Approximate values: calculated results with some random noise added.

The approximate DFT-r2SCAN data give the solute segregation energy at the strongest trapping site for Cd dissolved in Co (hcp) at 400 K as about -0.3 eV.
For Os in Au at 900 K, the approximate DFT-r2SCAN solute segregation energy at the strongest trapping site is 0.1 eV.
Within approximate DFT-r2SCAN, the solute segregation energy at the strongest trapping site for C in the Pt matrix (T = 700 K) comes to about -1.20 eV.
When O in the Pd matrix (T = 750 K) is treated with approximate DFT-r2SCAN, the solute segregation energy at the strongest trapping site is about -1.03 eV.
Approximate DFT-r2SCAN predicts the solute segregation energy at the strongest trapping site for Os in the Ta matrix (T = 700 K) to be 0.3 eV.
Note that the approximate DFT-r2SCAN solute segregation energy at the strongest trapping site for C in the Ni matrix (T = 650 K) is -1.00 eV.
With approximate DFT-r2SCAN, the solute segregation energy at the strongest trapping site for Mn in the Al matrix (T = 900 K) is about 0.1 eV.
If approximate DFT-r2SCAN is used for Cu in the Ta matrix (T = 800 K), the resulting solute segregation energy at the strongest trapping site is about -1.3 eV.
For Sr in the Mo matrix (T = 800 K), approximate DFT-r2SCAN gives the solute segregation energy at the strongest trapping site as about -2.62 eV.
The short answer is that the approximate DFT-r2SCAN solute segregation energy at the strongest trapping site for Mn in the Ir matrix (T = 850 K) is about -0.01 eV.
Here the solute segregation energy at the strongest trapping site for Au in the Mo matrix (T = 750 K) is given by approximate DFT-r2SCAN as -1.79 eV.
For Na in the Ti matrix (T = 800 K), the solute segregation energy at the strongest trapping site at the approximate DFT-r2SCAN level of theory is -0.28 eV.
